Surrogate-model predictions

We ran estimated r²SCAN+rVV10 on the ScGe₂(010) [Cmcm]/LaTaO₄(001) [P2₁/c] interface (remark: this method failed a lab check: work of separation) and found that its ideal work of separation is 1.4 J/m^2.
When the ZrS₃(001) [P2₁/m]/LiCl(100) [Fm-3m] interface is calculated with estimated r²SCAN+rVV10, the ideal work of separation is 0.24 J/m^2.
We ran estimated r²SCAN+rVV10 on the AlAs(110) [F-43m]/FeSe₂(101) [Pnnm] interface and found that its ideal work of separation is 0.86 J/m^2.
When Li(110) on PdCoO2(01−12) (delafossite structure) is calculated with estimated r²SCAN+rVV10 (remark: this method has passed no lab check, and failed one on pairs that react), the ideal work of separation is 2.59 J/m^2.
When C2/m Pt3Si(110) on Fm-3m Al(100) is calculated with estimated r²SCAN+rVV10, the ideal work of separation is 3.9 J/m^2.
When the Hf₂Si(211) [I4/mcm]/PdSi(101) [Pnma] interface is calculated with estimated r²SCAN+rVV10, the ideal work of separation is 3.18 J/m^2.
When the LiBr(100) [Fm-3m]/RbBr(100) [Fm-3m] interface is calculated with estimated r²SCAN+rVV10, the ideal work of separation is 0.2 J/m^2.
When P3121 AlPO4(0001) on P63/mmc GaS(0001) is calculated with estimated r²SCAN+rVV10, the ideal work of separation is 0.26 J/m^2.
When P4/nmm Ta2Se(001) on Fm-3m NaBr(100) is calculated with estimated r²SCAN+rVV10 (remark: this method failed a lab check: work of separation), the ideal work of separation is 0.28 J/m^2.
We ran estimated r²SCAN+rVV10 on the Ni₂In₃(10-10) [P-3m1]/Cu₃Al(021) [Pmmn] interface and found that its ideal work of separation is 3.13 J/m^2.